The ML-estimated highest Raman-active frequency of AgSb(PS3)2 is of order 535 cm⁻¹.
The ML-estimated highest Raman-active frequency of InSPt is of order 354 cm⁻¹.
The ML-estimated highest Raman-active frequency of Cs3Ge2Co3F17 is of order 671 cm⁻¹.
The ML-estimated highest Raman-active frequency of titanium arsenide (TiAs2) is of order 314 cm⁻¹.